Machine-learning estimates, not calculations

## 3C-SiC, interstitial Sn atom [0]
estimated r2SCAN results
diffusion barrier: 2.27 eV